* monoclinic Mg$_{7}$MnO$_{10}$V$_{2}$ (C2/m): ML-hybrid DFT (HSE06) predicted band gap 3.22 eV